Estimates for ideal, clean interfaces

At the estimated r2SCAN+rVV10 level, orthorhombic CaCl2(010)/orthorhombic BaPdS2(110) shows a work of separation of 0.5 J/m².